Approximate values: calculated results with some random noise added.

Method: approximate HSE06; property: binding energy of the complex (neutral pair from neutral constituents, isolated defects minus complex); structure: Ta replacing Sn complexed with an O vacancy defect in rutile tin dioxide; value: about 0.0 eV.
Evaluating the binding energy of the complex (neutral pair from neutral constituents, isolated defects minus complex) for Al on La's site next to Hf on La's site in hexagonal La2O3 (P-3m1) (remark: a level of Hf_La(0) may be missing) with approximate HSE06 gives about 0.5 eV.
With the approximate HSE06 functional, the binding energy of the complex (neutral pair from neutral constituents, isolated defects minus complex) for Te on As's site next to a vacancy of As in zinc-blende GaAs (F-43m) (remark: the host may rearrange around Te_As–v_As(0); Te_As–v_As can rearrange into a lower defect; v_As can rearrange into a lower defect) works out to about 1.7 eV.
Note that the approximate HSE06 binding energy of the complex (neutral pair from neutral constituents, isolated defects minus complex) for Hf replacing Si complexed with Mg replacing Si in α-quartz silica (remark: the host may rearrange around Hf_Si–Mg_Si(0); the host may rearrange around Mg_Si(0)) is 1.94 eV.
Turning to a Sn substitutional complexed with an interstitial Li atom in Si (silicon), the approximate HSE06 binding energy of the complex (neutral pair from neutral constituents, isolated defects minus complex) amounts to -0.3 eV.
We report the approximate HSE06 binding energy of the complex (neutral pair from neutral constituents, isolated defects minus complex) for N on C's site next to P on Si's site in 3C-SiC (F-43m) as about -0.48 eV.
The approximate HSE06 value of the binding energy of the complex (neutral pair from neutral constituents, isolated defects minus complex) for Al on Ge's site next to Sb on Ge's site in diamond-cubic Ge (Fd-3m) is 0.85 eV.
The approximate HSE06 data give the binding energy of the complex (neutral pair from neutral constituents, isolated defects minus complex) for Sr replacing Hf complexed with Ta replacing Hf in monoclinic HfZrO4 (HZO) (Pc, #7, ordered arrangement of the alloy atoms) as about 3.57 eV.
[approximate HSE06] The binding energy of the complex (neutral pair from neutral constituents, isolated defects minus complex) for C replacing N complexed with antisite O on the N sublattice in orthorhombic Si2N2O (disilicon dinitride oxide) (Cmc21, #36) (remark: C_N–O_N(0) has rearranged away from the named sites) is about 3.33 eV.
The approximate HSE06 data give the binding energy of the complex (neutral pair from neutral constituents, isolated defects minus complex) for a germanium divacancy in zinc-blende GeSi (ordered arrangement of the alloy atoms) (remark: v_Ge–v_Ge(0) can rearrange into a lower defect; v_Ge(0) can rearrange into a lower defect) as about 1.63 eV.
Q: What is the approximate HSE06 binding energy of the complex (neutral pair from neutral constituents, isolated defects minus complex) for W replacing Hf complexed with Y replacing Zr in monoclinic HfZrO4 (HZO) (Pc, #7, ordered arrangement of the alloy atoms)? A: 3.3 eV.
Approximate HSE06 | Ge replacing Ga complexed with S replacing N in GaN (gallium nitride) | binding energy of the complex (neutral pair from neutral constituents, isolated defects minus complex) | -0.66 eV
The entry for antisite C on the Si sublattice complexed with Cl replacing C in 4H-silicon carbide (remark: C_Si–Cl_C can rearrange into a lower defect) records the approximate HSE06 binding energy of the complex (neutral pair from neutral constituents, isolated defects minus complex) as 2.48 eV.
